Machine-learning estimates, not calculations

surrogate HSE06 run on rhombohedral yttrium oxyfluoride, interstitial sodium diffusion, q=+1 finished: migration barrier = 1.91 eV
estimated HSE06 run on wurtzite aluminum nitride, interstitial manganese diffusion, q=+2 finished: migration barrier = 2.07 eV
ML-predicted HSE06 run on zincblende zinc selenide, interstitial platinum diffusion, q=+1 finished: migration barrier = 0.47 eV
estimated r²SCAN run on ZnTe (F-43m), Ta migration by the interstitial mechanism, zinc-blende, charge 0 finished: migration barrier = 1.43 eV
estimated HSE06 run on Y3Al5O12 (Ia-3d), C migration by the vacancy mechanism, garnet, on O's site, paired with a vacancy of O, charge -2 finished: migration barrier = 3.67 eV
ML-predicted HSE06 run on WSe2 (P63/mmc), S migration by the interstitial mechanism, bulk 2H, charge +2 finished: migration barrier = 1.22 eV
ML-predicted HSE06 run on GaP (F-43m), Au migration by the interstitial mechanism, zinc-blende, charge +1 finished: migration barrier = 0.51 eV
estimated r²SCAN run on Ir (Fm-3m), Ag migration by the vacancy mechanism, fcc, on Ir's site, paired with a vacancy of Ir finished: migration barrier = 2.5 eV
surrogate r²SCAN run on 4H-silicon carbide, interstitial magnesium diffusion, q=+2 finished: migration barrier = 2.46 eV
ML-r²SCAN run on TiO2 (I41/amd), Ru migration by the interstitial mechanism, anatase, charge +3 finished: migration barrier = 1.42 eV
ML-predicted r²SCAN run on rutile germanium dioxide, interstitial boron diffusion, q=-1 finished: migration barrier = 1.67 eV
estimated r²SCAN run on zincblende indium phosphide, interstitial palladium diffusion, q=+1 finished: migration barrier = 0.4 eV
surrogate r²SCAN run on diamond-cubic germanium, vacancy-mediated tellurium diffusion on the germanium sublattice, q=+1 finished: migration barrier = 1.26 eV
ML-r²SCAN run on GaAs (F-43m), Lu migration by the interstitial mechanism, zinc-blende, charge +3 finished: migration barrier = 1.55 eV
estimated HSE06 run on wurtzite gallium nitride, interstitial iodine diffusion, q=+3 finished: migration barrier = 1.49 eV
surrogate HSE06 run on β-gallium oxide, vacancy-mediated iodine diffusion on the oxygen sublattice, q=+1 finished: migration barrier = 3.89 eV